Machine-learning estimates for materials that may not exist.

ML-r2SCAN predicts that TiCu on diamond(001) has an interface energy of 2.5 J/m². ML-r2SCAN gives MgFe4Y [C2/m] a plasma frequency of 3.5 eV. ML-HSE06 predicts that Se_O in Ca1 Mg1 O7 P2 [P-1] (remark: further charges may be stable) has a transition level above valence band (0/-1) of 5.7 eV. ML-r²SCAN with HSE06's shift predicts that amorphous Sn21Nb5Se69S5 (remark: a learned potential made the glass; this method failed a lab check) has a predicted Tauc gap of 1.2 eV. ML-HSE06 + spin-orbit coupling predicts that Al0.5625Ga0.4375As0.4375Sb0.5625/Hg0.125Cd0.875S0.6875Se0.3125 on InP(001) (remark: this method failed a lab check) has a hole barrier from the first layer into the second of 1.3 eV. ML-r²SCAN+rVV10 predicts that Al1 Bi1 I4 S1 (001) [I-4] has an ionization energy of 6.5 eV. ML-r²SCAN with HSE06's shift gives amorphous chromium-tellurium-selenium (15 at.% Cr, 47 at.% Te and 38 at.% Se) (remark: a learned potential made the glass; this method failed a lab check) a predicted Tauc gap of 0.8 eV. ML-HSE06 gives Bi5 K3 P6 S24 [C2/c] a predicted band gap of 2.9 eV.